Calculated results with some random noise added

crystal  space group  case  functional  remark  result
α-quartz silicon dioxide  P3_221  nearest-neighbor C_Si–O_i pair  approximate HSE06 hybrid DFT  -  E_bind (energy released on pairing) for Fermi level in the middle of the gap 1.33 eV
BN  F-43m  C on B's site next to interstitial H  approximate HSE06 hybrid DFT  -  transition level ε(2+/1+) measured from the VBM 1.42 eV
4H-silicon carbide  -  nearest-neighbor B_Si–Ga_Si pair  approximate HSE06 hybrid DFT  -  transition level ε(1−/2−) measured from the VBM 1.05 eV
anatase TiO2  I41/amd  Y on Ti's site next to Y on Ti's site  approximate HSE06 hybrid DFT  -  E_bind (energy released on pairing) for Y_Ti′ + Y_Ti^{×} → (Y_Ti–Y_Ti)′ 0.15 eV
monoclinic hafnia  P2_1/c  nearest-neighbor Sr_Hf–Li_i pair  approximate HSE06 hybrid DFT  the host may rearrange around Sr_Hf–Li_i(+1)  transition level ε(1+/1−) measured from the VBM 1.12 eV
m-zirconium dioxide  -  nearest-neighbor Nb_Zr–O_i pair  approximate HSE06 hybrid DFT  -  transition level ε(1−/2−) measured down from the CBM 0.84 eV
argutite (germania)  -  nearest-neighbor Ga_Ge–Sb_Ge pair  approximate HSE06 hybrid DFT  -  E_bind (energy released on pairing) for Ga_Ge′ + Sb_Ge^{•} → (Ga_Ge–Sb_Ge)^{×} 0.61 eV
bixbyite indium(III) oxide  Ia-3  nearest-neighbor N_O–Sn_In pair  approximate HSE06 hybrid DFT  -  E_bind (energy released on pairing) for Fermi level in the middle of the gap -0.52 eV